Estimates, from a fitted model

# ML-estimated atomic volume [Å³]; ML-estimated Debye temperature Θ_D [K]
RbMoOTaO4Br: 18.80, 239
PrTlO2 (R-3m): 18.46, 229
BH5Sr5BrNO2: 16.46, 299
NbCa2S2IO8: 16.15, 314
AgHoSiO4: 12.97, 370
Tb2S2O: 19.52, 309
KTl2RhCl6: 27.5, 143
Ni0.02Mg0.98CuF4: 11.12, 485
Br3C6H4N2STe (P2_1/c): 16.53, 185
Sr4MoO4F6: 15.01, 350
TiLiF4: 11.43, 474
Ga2K3Na3F12: 14.26, 370
Tl0.7Ga0.3: 26.1, 91.3
Tl7Eu12Ca8Ba8O39: 16.64, 300
Si3H3IrBr2O2: 18.92, 193
Pb18Ca3Rb5: 34.0, 111
Na1.52K0.48CrCl4: 24.1, 239
Ag3CsGe2 (C2/m): 24.0, 169
NaH4SNO5: 10.06, 366
Ga4Mg11As4Cl16: 22.9, 292
ZnCaAs2O7 (P2_1/c): 12.67, 404
Sn3Lu: 24.9, 181
Tm2B9Rh15 (Cmce): 12.04, 406
CdPH8Se6ClO3: 16.71, 191
PdCs2N2: 26.3, 149
EuMnSb2: 27.2, 206
BaK2CsO2: 31.3, 151
Ta2K2Ba6P2O17: 16.11, 320
Eu6As6S17: 23.3, 234
Cr2Ir: 12.83, 429
K2Mn3S2: 23.1, 259
Mo2CuSmSe8: 23.6, 207